Machine-learning estimates, not calculations

crystal, theory, remark, work of separation [J/m²]
Pa-3 MgSe2(100) with a P4/nmm BiOI(001) overlayer, ML-r²SCAN+rVV10, -, 0.2
Fd-3m Ge(111) on P-3m1 SnSe2(0001), ML-r²SCAN+rVV10, -, 0.9
Pm-3m HoTl(100) on R-3m Bi2Te2S(0001), ML-r²SCAN+rVV10, this method failed a lab check: work of separation, 2.1
Cmc21 SrBi2Ta2O9(100) with a Pm-3m SrHg(100) overlayer, ML-r²SCAN+rVV10, this method failed a lab check: work of separation, 2.4
Pnma PtGe(011) with an Im-3m Ta(100) overlayer, ML-r²SCAN+rVV10, -, 3.8
R-3 Y6WO12(01-12) with a Fm-3m TaN(100) overlayer, ML-r²SCAN+rVV10, this method failed a lab check: work of separation, 1.9
I41/amd TiO2(101) with a Fm-3m Yb(110) overlayer, ML-r²SCAN+rVV10, this method failed a lab check: work of separation, 2
Pb(001) on a rutile-type SiO2(100) substrate, ML-r²SCAN+rVV10, this method failed a lab check: a work of adhesion's change between two substrates, 0.3
Fm-3m MgS(100) with a Pnma SrTa2O6(100) overlayer, ML-r²SCAN+rVV10, -, 0.8
Fm-3m LaH2(110) with a P-6m2 MoP(10-10) overlayer, ML-r²SCAN+rVV10, -, 2.3
R-3m RbSmS2(10-14) on P21/m ZrS3(001), ML-r²SCAN+rVV10, -, 0.3
Pm-3n Mo3Si(100) on Fm-3m NaCl(100), ML-r²SCAN+rVV10, this method failed a lab check: work of separation, 0.6
P63/mmc V2AlC(0001) with a Pbam Ru5Si3(100) overlayer, ML-r²SCAN+rVV10, -, 5.5
Fm-3m LaBi(100) on Pbcn AlTaO4(010), ML-r²SCAN+rVV10, this method failed a lab check: work of separation, 1.6
R-3m RbDyO2(0001) with an I41md NbAs(101) overlayer, ML-r²SCAN+rVV10, this method failed a lab check: work of separation, 0.5
P6/mmm NbAu2(10-10) on P4/nmm NdSF(001), ML-r²SCAN+rVV10, this method failed a lab check: work of separation, 2.2